Surrogate-model predictions

formula, method, remark, result
TiC (100) (Fm-3m) on top of Fe3O4 (100) (Fd-3m), ML-predicted r2SCAN+rVV10, -, ideal work of separation (W_sep) 3.61 J/m²
HfO2 (001) (P42/nmc) on top of Cs2SnCl6 (110) (Fm-3m), ML-predicted r2SCAN+rVV10, -, ideal work of separation (W_sep) 0.43 J/m²
Mo3Si (111) (Pm-3n) on top of Ti3AlC (111) (Pm-3m), ML-predicted r2SCAN+rVV10, -, ideal work of separation (W_sep) 4.38 J/m²
Zr5Si3 (0001) (P63/mcm) on top of KLuS2 (0001) (R-3m), ML-predicted r2SCAN+rVV10, this method failed a lab check: work of separation, ideal work of separation (W_sep) 1 J/m²
Fd-3m CoAl2O4(111) on Pmc21 InGaN2(010) [wurtzite (10-10)], ML-predicted r2SCAN+rVV10, -, ideal work of separation (W_sep) 1.69 J/m²
FeAl3Si2 (001) (Pbcn) on top of BaNb4O6 (100) (P4/mmm), ML-predicted r2SCAN+rVV10, -, ideal work of separation (W_sep) 2.97 J/m²
TaAs (001) (I41md) on top of Ni3B (001) (Pnma), ML-predicted r2SCAN+rVV10, -, ideal work of separation (W_sep) 5.22 J/m²
Cr (110) (Im-3m) on top of CsAu (100) (Pm-3m), ML-predicted r2SCAN+rVV10, this method failed a lab check: work of separation, ideal work of separation (W_sep) 1.47 J/m²
Al(001) on AlF3(10−10) (rhombohedral trifluoride structure), ML-predicted r2SCAN+rVV10, this method failed a lab check: a work of adhesion's change between two substrates, separation work 0.27 J/m²
MnTe (10-12) (P63/mmc) on top of KErS2 (10-11) (R-3m), ML-predicted r2SCAN+rVV10, -, ideal work of separation (W_sep) 0.5 J/m²
MoB2 (10-14) (R-3m) on top of TaC (100) (Fm-3m), ML-predicted r2SCAN+rVV10, -, ideal work of separation (W_sep) 2.52 J/m²
ZrGe2 (021) (Cmcm) on top of LaRh2 (110) (Fd-3m), ML-predicted r2SCAN+rVV10, -, ideal work of separation (W_sep) 3.08 J/m²
Pd3Te2 (110) (Cmcm) on top of Hf2Si (101) (I4/mcm), ML-predicted r2SCAN+rVV10, -, ideal work of separation (W_sep) 3.61 J/m²
Au (100) (Fm-3m) on top of ZnFe2O4 (100) (Fd-3m), ML-predicted r2SCAN+rVV10, this method failed a lab check: work of separation, ideal work of separation (W_sep) 1.37 J/m²
ZrB2 (10-11) (P6/mmm) on top of CdAs2O6 (10-10) (P-31m), ML-predicted r2SCAN+rVV10, this method failed a lab check: work of separation, ideal work of separation (W_sep) 3.97 J/m²
Pm-3m CoAl(110) on P63/mmc CuScO2(10-10), ML-predicted r2SCAN+rVV10, this method failed a lab check: work of separation, ideal work of separation (W_sep) 1.22 J/m²
RuAl (111) (Pm-3m) on top of ScRh3 (111) (Pm-3m), ML-predicted r2SCAN+rVV10, -, ideal work of separation (W_sep) 4.11 J/m²
ZrS (001) (P4/nmm) on top of PtS (110) (P42/mmc), ML-predicted r2SCAN+rVV10, this method failed a lab check: work of separation, ideal work of separation (W_sep) 0.98 J/m²
MnPt (001) (P4/mmm) on top of Ba3In2O6 (001) (I4/mmm), ML-predicted r2SCAN+rVV10, this method failed a lab check: work of separation, ideal work of separation (W_sep) 1.48 J/m²
FeBO3 (0001) (R-3c) on top of SnO2 (100) (P42/mnm), ML-predicted r2SCAN+rVV10, -, ideal work of separation (W_sep) 0.48 J/m²
La (0001) (P63/mmc) on top of FeNi3 (111) (Pm-3m), ML-predicted r2SCAN+rVV10, -, ideal work of separation (W_sep) 3.42 J/m²
Mg (10-11) (P63/mmc) on top of AgAlTe2 (110) (I-42d), ML-predicted r2SCAN+rVV10, this method failed a lab check: work of separation, ideal work of separation (W_sep) 0.86 J/m²
ZrNi3 (0001) (P63/mmc) on top of PbO (100) (Pbcm), ML-predicted r2SCAN+rVV10, this method failed a lab check: work of separation, ideal work of separation (W_sep) 1.26 J/m²
Pd (111) (Fm-3m) on top of NbAu2 (11-20) (P6/mmm), ML-predicted r2SCAN+rVV10, -, ideal work of separation (W_sep) 3.99 J/m²
Mo2N (100) (I41/amd) on top of KErTe2 (0001) (R-3m), ML-predicted r2SCAN+rVV10, this method failed a lab check: work of separation, ideal work of separation (W_sep) 0.4 J/m²
NbIr (100) (P4/mmm) on top of Sr2Ge (010) (Pnma), ML-predicted r2SCAN+rVV10, this method failed a lab check: work of separation, ideal work of separation (W_sep) 2.94 J/m²
Cmc21 WP2(010) on P63/mmc Pm(0001), ML-predicted r2SCAN+rVV10, -, ideal work of separation (W_sep) 3.09 J/m²
Pt2Ge3 (201) (Pnma) on top of Mo (110) (Im-3m), ML-predicted r2SCAN+rVV10, -, ideal work of separation (W_sep) 3.86 J/m²
P6/mmm TiB2(0001) on Pm-3m ZrRu(111), ML-predicted r2SCAN+rVV10, -, ideal work of separation (W_sep) 5.9 J/m²
WB (001) (I41/amd) on top of Cs2P3 (001) (Fmmm), ML-predicted r2SCAN+rVV10, this method failed a lab check: work of separation, ideal work of separation (W_sep) 0.48 J/m²
Ta (110) (Im-3m) on top of CoSn2 (100) (I4/mcm), ML-predicted r2SCAN+rVV10, -, ideal work of separation (W_sep) 2.79 J/m²
PdHg (101) (P4/mmm) on top of Sr3P4 (010) (Fdd2), ML-predicted r2SCAN+rVV10, this method failed a lab check: work of separation, ideal work of separation (W_sep) 1.09 J/m²